Learned estimates of DFT results for known or invented materials (not first-principles results)

Compound; Theory; Remark; Static dielectric constant
amorphous hafnium titanium barium oxynitride (Hf0.7Ti0.19Ba0.11O1.046N0.563); ML-r2SCAN meta-GGA; a learned potential made the glass; 22
amorphous Al0.54Zn0.23P0.23Ox; ML-r2SCAN meta-GGA; a learned potential made the glass; 8
amorphous B0.78Si0.22Ox; ML-r2SCAN meta-GGA; a learned potential made the glass; 3.6
amorphous Ga0.47Ge0.35Zn0.18Ox; ML-r2SCAN meta-GGA; a learned potential made the glass; 10
amorphous Se0.44S0.4Ge0.16; ML-r2SCAN meta-GGA; a learned potential made the glass; 6.4
amorphous silicon strontium calcium oxynitride (Si0.62Sr0.34Ca0.04O1.138N0.321); ML-r2SCAN meta-GGA; a learned potential made the glass; 9
amorphous Lu0.49H0.42N0.09 (ρ = 2.154 g/cm³); ML-r2SCAN meta-GGA; a learned potential made the glass; 14
amorphous Al0.69Zr0.18Si0.08La0.05Ox; ML-r2SCAN meta-GGA; a learned potential made the glass; 11